compound	space group	theory	remark	result
BaCaB2O5	P21/c, #14	ML-r²SCAN	-	electronic permittivity 2.9
PbSnO3/Ba0.5Pb0.5ZrO3 on BaHf0.75Ti0.25O3(001)	-	an ML model of a dielectric-dependent hybrid + SOC	this method failed a lab check	hole barrier from the first layer into the second -0.1 eV